Approximate values: calculated results with some random noise added.

For yttrium on the aluminum site paired with scandium on the aluminum site in w-aluminum nitride, the approximate r2SCAN binding energy ((Sc_Al-Y_Al)× from Sc_Al× + Y_Al×, positive means attraction) is about 0.1 eV.
For the Cu2CdSnTe4(001)/hexagonal BN(0001) interface, the valence band offset ΔEv (positive if lower in BN) expected from approximate r²SCAN+rVV10 with HSE06 band edges is about 2.0 eV.
For silicon on the boron site paired with silicon on the arsenic site in cubic boron arsenide (F-43m), approximate HSE06 gives the binding energy (neutral defects, positive means attraction) as about 2.46 eV.
For the unrelaxed work of separation for the interface between Zn3Hf and amorphous HfO2 (remark: a learned potential made the glass), the approximate r2SCAN value is 1.88 J/m².
We consider a MoTeS/SbI3 heterobilayer (remark: this method failed a lab check: barrier for holes), for which the approximate r²SCAN+rVV10 with HSE06 band edges valence band offset ΔEv (positive if lower in MoTeS) is about 0.01 eV.
Next is substitutional S on the As or P site at the In0.5Ga0.5P/GaAs(001) heterointerface (1.56×10¹⁴ per cm²), where approximate r2SCAN puts the segregation energy from bulk In0.5Ga0.5P at 0.00 eV.
